Neural-network predictions for possibly hypothetical materials (not simulated directly).

Calculations on BiBrI₂ in Cm, monoclinic with ML-r2SCAN+rVV10 yield a cohesive energy including spin-orbit coupling of 2.0 eV atom⁻¹.

Calculations on ScDyO₂S in P4mm, tetragonal with ML-DFT (r2SCAN) yield a highest lattice vibrational frequency of 666 cm-1.

With ML-r2SCAN shifted to the HSE06 gap, we obtain for Sr2Zr7O16 in R-3 a real part of the refractive index at 589 nm with the electric field perpendicular to c of 2.1.

With ML-DFT (r2SCAN), we obtain for AlIr₁₅Sb₄ in P3̄m1, trigonal an estimated band-gap energy (incl. SOC) of 0.0 eV.

With ML-DFT (r2SCAN), we obtain for Ba2Zn7 in R-3m a volume-specific absorption cross-section σ_abs/V of a small sphere in H₂O (400–700 nm) of 17 μm²/μm³.

With ML-DFT (r2SCAN), we obtain for Al₄Pt₃AuY₂ in P4̄m2, tetragonal a lowest principal unscreened plasma frequency of 3.2 eV.

With ML-r2SCAN+rVV10 and r2SCAN, we obtain for MgTm₂Se₄ spinel a polaronic hole mass of 1.4 m0.

With ML-r2SCAN+rVV10, we obtain for PbSO₃F₄ in P2₁3, cubic a c_V(298 K) of 0.45 J/g·K.